# A fitted model's guesses for possibly hypothetical materials (not first-principles results)

1. cubic aluminum nitride in Fm-3m, cubic, iridium substitutional on aluminum (Ir_{Al}): an ML model of the study of a defect (r2SCAN, against HSE06's band edges) (remark: further charges may be stable) defect formation energy at mid-gap under the most favorable growth conditions 4.1 eV
2. tetragonal ordered ZnSe0.8S0.2 in I-4, tetragonal: ML-r2SCAN meta-GGA estimated energy band gap 2.0 eV